Predictions of a model fitted to DFT for known or invented materials.

According to ML-r2SCAN+rVV10, a Ti(10-11)/hexagonal MoS2(0001) stack (remark: this method failed a lab check) has a work per unit area to separate the interface into two free surfaces of 2.33 J/m^2. At the ML-r2SCAN+rVV10 level, a BeTe(111)B/ZrSe3(001) stack (remark: this method failed a lab check) shows a work per unit area to separate the interface into two free surfaces of 0.42 J/m^2.